{"formula": "Cu2SnTe3 (010) on a MgPd (111) substrate", "xc": "ML-r2SCAN+rVV10", "minimum atom–atom distance between film and substrate [Å]": 2.49}
{"formula": "Pd2Ge (11-21) on a CaF2 (111) substrate", "xc": "ML-r2SCAN+rVV10", "minimum atom–atom distance between film and substrate [Å]": 2.33}
{"formula": "P6322 Ni3N(0001) on F-43m AlAs(110)", "xc": "ML-r2SCAN+rVV10", "minimum atom–atom distance between film and substrate [Å]": 2.28}
{"formula": "LaFeO3 (100) on a Mg2Sn (110) substrate, coincidence cell 3", "xc": "ML-r2SCAN+rVV10", "minimum atom–atom distance between film and substrate [Å]": 1.96}
{"formula": "WO3 (001) on a Ni3Se2 (10-11) substrate", "xc": "ML-r2SCAN+rVV10", "minimum atom–atom distance between film and substrate [Å]": 1.97}
{"formula": "Sr4As2O (001) on a LaRu2 (110) substrate", "xc": "ML-r2SCAN+rVV10", "minimum atom–atom distance between film and substrate [Å]": 2.50}
{"formula": "AlP (111)A on a CuInSe2 (110) substrate", "xc": "ML-r2SCAN+rVV10", "minimum atom–atom distance between film and substrate [Å]": 2.27}
{"formula": "Fm-3m ZrN(100) on P-3m1 SrMg2As2(0001), fit 2", "xc": "ML-r2SCAN+rVV10", "minimum atom–atom distance between film and substrate [Å]": 2.17}
{"formula": "FeNi3 (110) on an Ag3Sn (100) substrate", "xc": "ML-r2SCAN+rVV10", "minimum atom–atom distance between film and substrate [Å]": 2.56}
{"formula": "LaZn (110) on an AuSn4 (010) substrate", "xc": "ML-r2SCAN+rVV10", "minimum atom–atom distance between film and substrate [Å]": 2.67}
{"formula": "hexagonal C (0001) on a monoclinic MoO2 (10-1) substrate", "xc": "ML-r2SCAN+rVV10", "minimum atom–atom distance between film and substrate [Å]": 3.02}
{"formula": "hexagonal YSi2 (10-10) on a Sr3Ti2O7 (001) substrate", "xc": "ML-r2SCAN+rVV10", "minimum atom–atom distance between film and substrate [Å]": 1.75}